Estimates from a network trained on simulations for possibly hypothetical materials (not simulated directly).

[ML-r2SCAN meta-GGA] Zr24TlTe7O [Cmmm]: room-temperature resistivity = 88 uOhm cm
[ML-r²SCAN+rVV10] ML WSSe (Se side down) supported on Nb2CS2: ideal work of separation (unrelaxed) = 0.36 J/m^2
[ML-r2SCAN meta-GGA] Tm2Ir2Cu [Immm], (100) facet: vacuum work function = 3.78 eV
[ML-r2SCAN meta-GGA] melt-quenched amorphous 77.7SiO2-18.7ZnO-3.6Ga2O3 (mol%) (remark: a learned potential made the glass): static relative permittivity = 5.10
[ML-r²SCAN+rVV10] melt-quenched amorphous 68.2SnO2-17.6Ga2O3-14.1ZnO (mol%) (remark: a learned potential made the glass): formation energy = -1.80 eV atom⁻¹
[ML-HSE06 hybrid DFT] MgSnP2 [P21/c], point defect P(Sn) (remark: further charges may be stable): E(+/0) - E_VBM = 1.39 eV
[ML-HSE06 + spin-orbit coupling] AlInSb (Al fraction 0.3125)/GaAsSb (Sb fraction 0.625) interface, (110) orientation, at the in-plane lattice constant of InAs (remark: this method failed a lab check): electron barrier from Al0.3125In0.6875Sb into GaAs0.375Sb0.625 = -0.56 eV
[ML-r2SCAN meta-GGA] CeSi2 [I41/amd], (102) surface: vacuum work function = 3.70 eV
[ML-r2SCAN meta-GGA] VPd2/CdS(0001) stack: interfacial energy = 0.54 J/m^2
[ML-r²SCAN+rVV10] cubic Na2S(110)/hexagonal MoSe2(0001) stack (remark: this method failed a lab check): work of separation W_sep = 0.30 J/m^2
[ML-r²SCAN with HSE06 band edges] Pt2Sn3 on AlGaN2(000-1) (remark: this method failed a lab check): Schottky barrier Φn = 2.58 eV
[ML-r²SCAN+rVV10] C16H12Mn3Ta2O16 [P-1]: bulk modulus = 31.4 GPa
[ML-r2SCAN meta-GGA] I impurity in Ag at T = 700 K: free energy change per solute atom on segregation from the bulk to grain boundaries = -0.61 eV
[ML-r²SCAN+D4] InS2 [C2/m]: bulk modulus = 36.0 GPa
[an ML model of a calculation of effective masses (r²SCAN on HSE06's structure, without spin-orbit coupling)] Ho3InS6 [Pnnm]: ⟨mh*⟩ = 1.14 mₑ
[ML-r²SCAN+U] double perovskite NaGdMgWO6 (remark: without LO-TO splitting): maximum zone-center phonon frequency (no LO-TO splitting) = 852 cm-1
[ML-r²SCAN+rVV10] Mg2Pt3Ni [P4/mmm]: G = 76 GPa
[ML-r²SCAN+rVV10] amorphous In32Sb25Se43 (remark: a learned potential made the glass): formation energy = -0.32 eV atom⁻¹
[ML-r2SCAN meta-GGA] K2RbMg3Mn3Bi6 [P3m1]: estimated energy band gap = 0.00 eV
[ML-r²SCAN+rVV10 with HSE06 band edges] cubic C(110)/tetragonal TeO2(101) stack: hole barrier from C into TeO2 = 0.48 eV
[ML-r2SCAN meta-GGA] sodium orthotitanate (Na4TiO4) [P-1], (101) facet, from the bulk band edges: ionization potential (IP) = 4.65 eV
[ML-r²SCAN+rVV10] ZnTcO3F3 [Pmn21], (120) facet: ionization potential (IP) = 8.58 eV
[ML-r²SCAN+U] FrNi7HgAsO11 [P-1]: bulk modulus = 98 GPa
[ML-HSE06 hybrid DFT] cubic diamond (carbon), point defect Li(i) (remark: further charges may be stable): E(+/0) - E_VBM = 4.86 eV
[ML-r²SCAN+D3] amorphous As40Ge14Te42S4 (remark: a learned potential made the glass): formation energy = 0.09 eV atom⁻¹
[ML-r2SCAN meta-GGA] crystalline Zn3W/amorphous ZrO2, interfacial oxygen 4.5 nm⁻² (remark: a learned potential made the glass; this method failed a lab check): effective work function = 4.35 eV
[ML-HSE06 hybrid DFT] BiGaTeO6 [P-31c]: electronic dielectric constant = 4.42
[ML-r²SCAN+rVV10] La7AsS5 [Cmcm]: Drude plasma energy ħΩ_p = 2.38 eV
[ML-r²SCAN+U] CsK12Mn4Co3O20 [C2/m]: effective mass of holes = 21.9 mₑ
[ML-GGA-PBEsol] YTi2N3 [P-3m1]: bulk modulus = 249 GPa
[ML-r2SCAN meta-GGA] Ca4Cu3Zn2P5 [P63/mmc], (10-10) facet, from the bulk band edges: ionization potential (IP) = 3.01 eV
[ML-r²SCAN+rVV10] melt-quenched amorphous N35Se65 (remark: a learned potential made the glass): modulus of elasticity in tension = 16.2 GPa